At the ML-HSE06 level, SiCoO$_{4}$ (Pna2$_{1}$) shows an estimated band gap of 2.8 eV.

At the ML-r2SCAN level, ZrTeO$_{4}$ (C2/c) (remark: without LO-TO splitting) shows a highest zone-center phonon of 738 cm⁻¹.

At the ML-r2SCAN level, K5Nd3In2F18 (P-1) shows a hole mass of 15 m_e.

According to ML-r2SCAN, the (101) surface of ScCu4Nb4 (I4/mmm) has a work function of 3.8 eV.

At the ML-r2SCAN level, Cd$_{2}$PtGa$_{3}$ (P6$_{3}$/mmc) shows a shear modulus of 30 GPa.

According to ML-HSE06 + spin-orbit coupling, the InAlP (In fraction 0.5625)/In$_{0.1875}$Al$_{0.625}$Ga$_{0.1875}$P heterojunction on a (001) In$_{0.25}$Ga$_{0.75}$As substrate (remark: this method failed a lab check) has an electron barrier from the first layer into the second of -0.3 eV.

According to ML-r2SCAN, the Al$_{2}$O$_{3}$–PdTa interface (remark: a learned potential made the glass) has a unrelaxed work of separation of 1.8 J/m².

According to ML-revTPSS, PuSc$_{2}$GaPb$_{2}$ (C2/m) has a formation energy of -0.5 eV per atom.